Machine-learning estimates, not calculations

With ML-estimated HSE06, we obtain for the 1NN complex of the Sb_Ga substitutional defect with Hf occupying one Ga site in wurtzite GaN (space group P63mc) an equilibrium binding energy at mid-gap of -0.85 eV.

With estimated HSE06, we obtain for the 1NN complex of one Be atom in place of a host C atom with one Be atom in place of a host C atom in diamond (C) a binding energy (positive if they attract) (Be_C(-1) + Be_C(0) → Be_C–Be_C(-1)) of 3.39 eV.

Calculations on a single Ag atom replacing Sc and a single F atom replacing O side by side in cubic Sc2O3 (space group Ia-3) with ML-predicted HSE06 yield a binding energy (positive if they attract) (Fermi level at the conduction band's bottom) of 0.56 eV.

With ML-HSE06, we obtain for substitutional Na on the Si sublattice beside a F_O substitution in α-quartz SiO2 (space group P3221) a complex binding energy, F_O(+1) + Na_Si(-2) → F_O–Na_Si(-1) of 4.42 eV.

With ML-HSE06, we obtain for a vacancy on the O sublattice next to substitutional B on the Hf site in monoclinic HfO2 (space group P21/c) a binding energy of the complex formed via B_Hf(-1) + v_O(+1) → B_Hf–v_O(0) of 1.13 eV.

Calculations on a complex of one Mn atom in an interstitial position and one Na atom in place of a host Al atom at nearest-neighbour separation in zinc-blende AlAs with ML-predicted HSE06 yield an energy gain upon Na_Al(-1) + Mn_i(+2) → Na_Al–Mn_i(+1) of 1.49 eV.

With surrogate HSE06, we obtain for Be substituting for Al directly beside the Re_Al substitutional defect in alpha-Al2O3 an energy released by the reaction Be_Al(-1) + Re_Al(+1) → Be_Al–Re_Al(0) of 0.72 eV.

Calculations on a complex of Ba in place of one Zr atom and Ta on the Zr site in m-ZrO2 with surrogate HSE06 yield a reaction energy gain for Ba_Zr(0) + Ta_Zr(+1) → Ba_Zr–Ta_Zr(+1) of 0.22 eV.

With ML-HSE06, we obtain for a complex of Li at an In site and Sn in place of one In atom in zinc-blende InP a pair binding energy for a Fermi level at mid-gap of 0.6 eV.

With ML-estimated HSE06, we obtain for the Te-on-N substitution and the N monovacancy on neighbouring sites in wurtzite AlN a binding energy at E_F = the conduction band's bottom of 2.5 eV.

With ML-predicted HSE06, we obtain for the nearest-neighbour configuration of Ga substituting for O and a single Ta atom replacing Hf in HfZrO4 (space group Pc) (an ordered alloy) an association energy for Ga_O(-2) + Ta_Hf(+1) → Ga_O–Ta_Hf(-1) of 1.28 eV.

Calculations on interstitial Cu as a nearest neighbour of substitutional Mo on the Ga site in zinc-blende GaP with ML-estimated HSE06 yield a binding energy (positive if they attract) (Mo_Ga(0) + Cu_i(+1) → Mo_Ga–Cu_i(+1)) of 0.39 eV.

With ML-estimated HSE06, we obtain for Ag on the Ga sublattice adjacent to Na substituting for Ga in monoclinic Ga2O3 a binding energy with pair and constituents neutral of 1.1 eV.

With estimated HSE06, we obtain for the Al_Ga-Br_O pair in InGaZnO4 (space group P2/m) (an ordered alloy) a binding energy (positive if they attract) (Fermi level at mid-gap) of 0.05 eV.

Calculations on a Sn_Ga substitution next to an extra, interstitial sodium atom in zinc-blende GaSb with ML-predicted HSE06 yield a Fermi-level-dependent binding energy at the conduction band's bottom of 0.02 eV.

With ML-HSE06, we obtain for the first-neighbour pair formed by an extra Ni atom between lattice sites and the Mn_i defect in silicon a reaction energy gain for Mn_i(0) + Ni_i(0) → Mn_i–Ni_i(0) of 0.34 eV.